Estimated by a model fitted to DFT

wurtzite AlN (space group P63mc), Be on Al's site next to Fe on Al's site by ML-HSE06 hybrid DFT (remark: shallow levels aren't counted) → (0/-) charge transition level above the VBM 1.19 eV
hexagonal La2O3 (space group P-3m1), Ti on La's site next to interstitial Cr by estimated HSE06 hybrid DFT (remark: shallow levels aren't counted) → (+/0) charge transition level above the VBM 3.85 eV
B4 ZnO, lithium-zinc pair (Li$_{\mathrm{i}}$–Zn$_{\mathrm{i}}$) by ML-predicted HSE06 hybrid DFT (remark: shallow levels aren't counted) → (3+/+) charge transition level above the VBM 2.28 eV
zincblende ZnS (space group F$\bar{4}$3m, No. 216), nitrogen-vacancy pair (N$_{\mathrm{S}}$–V$_{\mathrm{Zn}}$) by ML-estimated HSE06 hybrid DFT (remark: shallow levels aren't counted) → (2+/+) charge transition level above the VBM 0.37 eV
anatase TiO$_{2}$ (space group I4$_{1}$/amd, No. 141), copper-beryllium pair (Cu$_{\mathrm{Ti}}$–Be$_{\mathrm{i}}$) by surrogate HSE06 hybrid DFT (remark: shallow levels aren't counted) → (2+/+) charge transition level above the VBM 0.77 eV
zincblende GaAs, fluorine-silicon pair (F$_{\mathrm{As}}$–Si$_{\mathrm{As}}$) by ML-predicted HSE06 hybrid DFT (remark: shallow levels aren't counted) → (+/-) charge transition level above the VBM 0.96 eV
sapphire (Al$_{2}$O$_{3}$), tungsten-vacancy pair (W$_{\mathrm{Al}}$–V$_{\mathrm{O}}$) by ML-estimated HSE06 hybrid DFT (remark: shallow levels aren't counted) → (3+/2+) charge transition level above the VBM 2.57 eV
β-Ga$_{2}$O$_{3}$, vacancy-fluorine pair (V$_{\mathrm{O}}$–F$_{\mathrm{i}}$) by estimated HSE06 hybrid DFT (remark: shallow levels aren't counted) → (+/-) charge transition level above the VBM 3.46 eV
wurtzite GaN, hafnium-hafnium pair (Hf$_{\mathrm{Ga}}$–Hf$_{\mathrm{Ga}}$) by ML-estimated HSE06 hybrid DFT (remark: shallow levels aren't counted) → (2+/+) charge transition level above the VBM 2.99 eV
rhombohedral LaAlO3 (space group R-3c), Sn on Al's site next to interstitial Cr by estimated HSE06 hybrid DFT (remark: shallow levels aren't counted) → (4+/3+) charge transition level above the VBM 1.63 eV
α-quartz SiO$_{2}$ (space group P3$_{2}$21, No. 154), boron-sodium pair (B$_{\mathrm{Si}}$–Na$_{\mathrm{Si}}$) by ML-estimated HSE06 hybrid DFT (remark: shallow levels aren't counted) → (0/-) charge transition level above the VBM 2.25 eV
romarchite (SnO), Ge on Sn's site next to Re on Sn's site by surrogate HSE06 hybrid DFT (remark: shallow levels aren't counted) → (3+/2+) charge transition level above the VBM 0.19 eV
bixbyite In2O3 (space group Ia-3), Sr on In's site next to interstitial Cl by ML-HSE06 hybrid DFT (remark: shallow levels aren't counted) → (+/0) charge transition level above the VBM 0.41 eV
HfO$_{2}$ (space group Pca2$_{1}$, No. 29), phosphorus-oxygen pair (P$_{\mathrm{O}}$–O$_{\mathrm{i}}$) by estimated HSE06 hybrid DFT (remark: shallow levels aren't counted) → (-/3-) charge transition level above the VBM 3.39 eV
4H-SiC (space group P6$_{3}$mc, No. 186), beryllium-titanium pair (Be$_{\mathrm{C}}$–Ti$_{\mathrm{C}}$) by estimated HSE06 hybrid DFT (remark: shallow levels aren't counted) → (-/2-) charge transition level above the VBM 2.25 eV
monoclinic ZrO$_{2}$, aluminum-indium pair (Al$_{\mathrm{Zr}}$–In$_{\mathrm{Zr}}$) by ML-estimated HSE06 hybrid DFT (remark: shallow levels aren't counted) → (+/0) charge transition level above the VBM 0.47 eV
HfZrO4 (space group Pc), Ag on Hf's site next to Ta on Hf's site, an ordered alloy by ML-HSE06 hybrid DFT (remark: shallow levels aren't counted) → (0/-) charge transition level above the VBM 1.38 eV
Si-I, potassium-chlorine pair (K$_{\mathrm{Si}}$–Cl$_{\mathrm{i}}$) by ML-predicted HSE06 hybrid DFT (remark: shallow levels aren't counted) → (2+/+) charge transition level above the VBM 0.19 eV
InGaZnO4 (space group P2/m), Si on Ga's site next to interstitial N, an ordered alloy by ML-estimated HSE06 hybrid DFT (remark: shallow levels aren't counted) → (2+/+) charge transition level above the VBM 1.19 eV
bixbyite Y$_{2}$O$_{3}$, fluorine-gallium pair (F$_{\mathrm{O}}$–Ga$_{\mathrm{Y}}$) by ML-predicted HSE06 hybrid DFT (remark: shallow levels aren't counted) → (-/2-) charge transition level above the VBM 5.62 eV
rutile SnO$_{2}$, carbon-vacancy pair (C$_{\mathrm{O}}$–V$_{\mathrm{Sn}}$) by ML-estimated HSE06 hybrid DFT (remark: shallow levels aren't counted) → (4+/3+) charge transition level above the VBM 1.17 eV
diamond-cubic Ge (space group Fd$\bar{3}$m, No. 227), phosphorus-cobalt pair (P$_{\mathrm{Ge}}$–Co$_{\mathrm{i}}$) by ML-predicted HSE06 hybrid DFT (remark: shallow levels aren't counted) → (2+/0) charge transition level above the VBM 0.62 eV
sinoite (Si$_{2}$N$_{2}$O), hafnium-tellurium pair (Hf$_{\mathrm{Si}}$–Te$_{\mathrm{O}}$) by estimated HSE06 hybrid DFT (remark: shallow levels aren't counted) → (0/2-) charge transition level above the VBM 5.51 eV
cubic GaP, tungsten-beryllium pair (W$_{\mathrm{Ga}}$–Be$_{\mathrm{i}}$) by surrogate HSE06 hybrid DFT (remark: shallow levels aren't counted) → (2+/+) charge transition level above the VBM 0.74 eV
alpha-BeO, molybdenum-nitrogen pair (Mo$_{\mathrm{Be}}$–N$_{\mathrm{i}}$) by ML-HSE06 hybrid DFT (remark: shallow levels aren't counted) → (4+/3+) charge transition level above the VBM 0.12 eV
HfSiO4 (space group I41/amd), La on Hf's site next to Zn on Hf's site by ML-estimated HSE06 hybrid DFT (remark: shallow levels aren't counted) → (-/2-) charge transition level above the VBM 1.47 eV
2H-MoS$_{2}$, gallium-tantalum pair (Ga$_{\mathrm{Mo}}$–Ta$_{\mathrm{Mo}}$) by ML-estimated HSE06 hybrid DFT (remark: shallow levels aren't counted) → (0/-) charge transition level above the VBM 0.12 eV
B1 MgO, hafnium-hydrogen pair (Hf$_{\mathrm{Mg}}$–H$_{\mathrm{i}}$) by surrogate HSE06 hybrid DFT (remark: shallow levels aren't counted) → (3+/+) charge transition level above the VBM 3.43 eV
hexagonal BN, lithium-vacancy pair (Li$_{\mathrm{B}}$–V$_{\mathrm{B}}$) by ML-HSE06 hybrid DFT (remark: shallow levels aren't counted) → (2-/3-) charge transition level above the VBM 4.41 eV
alpha-quartz GeO$_{2}$ (space group P3$_{1}$21, No. 152), calcium-copper pair (Ca$_{\mathrm{Ge}}$–Cu$_{\mathrm{Ge}}$) by surrogate HSE06 hybrid DFT (remark: shallow levels aren't counted) → (-/2-) charge transition level above the VBM 3.31 eV